Estimates for ideal, clean interfaces

With surrogate r2SCAN+rVV10, we obtain for chalcopyrite-type CuPN₂(101) on an orthorhombic PbCl₂(100) substrate a work of separation of 0.93 J/m².